Predictions of a model fitted to DFT:

Ti14InBiC10 (space group P-1) by ML-r²SCAN -> imaginary part of the interband dielectric function at 0.5 eV 54